| crystal | symmetry | system | functional | remark | result |
|---|---|---|---|---|---|
| Fe1 Pt2 Sb2 Se2 | No. 74 | - | ML-r²SCAN+U | - | G 46 GPa |
| As1 F48 Mn4 Sb7 | No. 122 | - | ML-r²SCAN+U and HSE06 | - | static k value 5.3 |
| gallium nitride covered by a-Ge0.7Sc0.3O1.85 | - | - | ML-r²SCAN with hybrid band edges | a learned potential made the glass; this method failed a lab check | electron barrier height 1.3 eV |
| S2 Yb1 | No. 205 | ytterbium antisite on the sulfur site (Yb_S), growth conditions giving the lowest defect formation energy | ML-r²SCAN+rVV10 with HSE06 band edges | further charges may be stable | defect formation enthalpy with the Fermi energy at midgap 3.1 eV |
| O9 Sc1 Ta3 | No. 11 | (10-2) facet | ML-r²SCAN+rVV10 | - | ionization potential (IP) 7.5 eV |
| monolayer PdS2 on Nb2CS2 | - | - | ML-r²SCAN+rVV10 | - | rigid work of separation 0.3 J/m² |
| Ba6Al3Ag3B8O13 | Cc | - | ML-DFT-r2SCAN | - | hole effective mass 1.4 mₑ |
| amorphous Zn34Sn25Mg25Ga16 oxide | - | - | ML-r²SCAN+rVV10 | a learned potential made the glass | Young's modulus of elasticity 116 GPa |